Machine-learning estimates, not calculations

With estimated r2SCAN+rVV10, we obtain for PtSi(011) (Pnma) with a NiAs(10-11) (P63/mmc) overlayer an ideal work of separation (W_sep) of 2.42 J m⁻². With estimated r2SCAN+rVV10, we obtain for La2TiO5(100) (Pnma) with a Fe3Si(110) (Fm-3m) overlayer (remark: this method failed a lab check: work of separation) an ideal work of separation (W_sep) of 1.86 J m⁻². Calculations on NiAs(10-11) (P63/mmc) with a TaSe3(10-1) (P21/m) overlayer with estimated r2SCAN+rVV10 yield an ideal work of separation (W_sep) of 0.8 J m⁻². With estimated r2SCAN+rVV10, we obtain for P6/mmm TaB2(10-11) on Fm-3m LiF(100) (remark: this method failed a lab check: work of separation) an ideal work of separation (W_sep) of 0.65 J m⁻². With estimated r2SCAN+rVV10, we obtain for SrTiO3(110) (Pm-3m) with an AlGaAs2(112) (P-4m2) [zincblende (110)] overlayer an ideal work of separation (W_sep) of 1.45 J m⁻². With estimated r2SCAN+rVV10, we obtain for I4/mmm Pt2Si(100) on Pnma FeB(110) an ideal work of separation (W_sep) of 3.43 J m⁻². Calculations on BaGeF6(10-10) (R-3m) with an Al2O3(11-23) (R-3c) overlayer with estimated r2SCAN+rVV10 yield an ideal work of separation (W_sep) of 0.77 J m⁻². Calculations on InN(10-10) (P63mc) with a Co2FeGa(111) (Fm-3m) overlayer with estimated r2SCAN+rVV10 (remark: this method failed a lab check: work of separation) yield an ideal work of separation (W_sep) of 3 J m⁻².